Surrogate-model predictions

Crystal & Space group & System & Method & Result \\
\hline
alpha-Al2O3 & - & H_i interstitial beside substitutional Se on the O sublattice & surrogate HSE06 & fixed-charge binding energy for Se_O(+1) + H_i(+1) → Se_O–H_i(+2) -0.05 eV \\
In0.5Ga0.5As, with In and Ga in alternate (001) planes (the real alloy is mostly random) & - & nearest-neighbour configuration of W occupying one Ga site and Co at an interstitial site & ML-predicted HSE06 & pair binding energy (W_Ga(+1) + Co_i(+1) → W_Ga–Co_i(+2)) -0.18 eV \\
diamond-cubic Ge & Fd-3m & Cl_Ge-N_i complex & surrogate HSE06 & binding energy in the neutral charge state 1.86 eV \\
β-Ga2O3 & - & substitutional phosphorus on the gallium sublattice beside carbon substituting for oxygen & ML-HSE06 & binding energy (positive if they attract) (between neutral defects) 2.62 eV \\
monoclinic HfO2 & - & substitutional Ti on the Hf site next to one Te atom in place of a host O atom & surrogate HSE06 & pair binding energy at total charge 0 1.09 eV \\
silicon & - & one Na atom in place of a host Si atom directly beside a single S atom replacing Si & estimated HSE06 & binding energy for Na_Si(-1) + S_Si(0) → Na_Si–S_Si(-1) 2.05 eV \\
hafnon (HfSiO4) & - & Zr on the Si sublattice paired with a vacancy left by a missing Hf atom at nearest-neighbour distance & surrogate HSE06 & charge-conserving binding energy for Zr_Si(0) + v_Hf(-4) → Zr_Si–v_Hf(-4) 0.77 eV \\
crystalline InGaZnO4, with Ga and Zn ordered in rows & - & Cd_Ga-O_i pair & ML-estimated HSE06 & pair binding energy (Cd_Ga(0) + O_i(+1) → Cd_Ga–O_i(+1)) 0.37 eV \\
bulk hexagonal BN & - & complex of O in place of one N atom and a Re atom occupying a B site & surrogate HSE06 & reaction energy gain for O_N(+1) + Re_B(+2) → O_N–Re_B(+3) -2.05 eV \\
α-quartz SiO2 & - & nearest-neighbor pair of substitutional Zr on the Si sublattice and a Sr atom occupying a Si site & estimated HSE06 & binding energy (positive if they attract) (Fermi level at mid-gap) 0.1 eV \\
rhombohedral LaAlO3 & - & Be at an Al site paired with substitutional Fe on the La sublattice & ML-predicted HSE06 & complex binding energy, Be_Al(-1) + Fe_La(-1) → Be_Al–Fe_La(-2) 0.02 eV \\
wurtzite GaN & P63mc & interstitial N next to interstitial vanadium (V, which isn't a vacancy) & ML-predicted DFT-HSE06 & association energy (neutral pair from neutral constituents, isolated defects minus complex) 2.58 eV \\